Estimates, from a fitted model

Columns: ML-estimated elastic constant C44 [GPa]; ML-estimated Debye temperature Θ_D [K]; ML-estimated formation enthalpy [eV/atom]; ML-estimated polycrystalline bulk modulus [GPa]; ML-estimated volume per atom [Å³]
CaDy$_6$S$_{10}$: 40 300 -2.34 84 22
HoAuPt4: 90 250 -0.64 205 17.2
V0.98W0.02: 34 380 -0.04 162 13.8
Ag$_{0.94}$Sn$_{0.06}$: 35 210 0.00 98 17.3
Nb$_{0.44}$Mo$_{0.56}$: 68 380 -0.11 223 16.5
trigonal ordered K$_{1.5}$Na$_{0.5}$CrSe$_4$ (#164): 7.8 160 -0.86 17.1 29
RuHfTa: 68 270 -0.48 205 17.6
BrCl: 4.5 130 -0.12 7.5 31
Cu$_8$SnTe$_6$: 24 200 -0.17 53 22
CuClF: 13 240 -1.25 28.4 16.5
PbMg$_{0.4}$Nb$_{0.6}$O$_3$: 70 340 -2.27 107 13.2
SrBr$_{0.04}$Cl$_{0.96}$F: 29 300 -3.60 55 19.8
Cu0.99Au0.01: 76 340 -0.01 141 11.8
Na6Fe2Ge4SO16: 24 380 -1.98 67 13.4
GdTi$_2$Nb$_2$Ir$_2$Pb$_3$: 46 220 -0.47 119 20
Re$_{0.7}$Os$_{0.3}$: 200 430 -0.11 383 14.4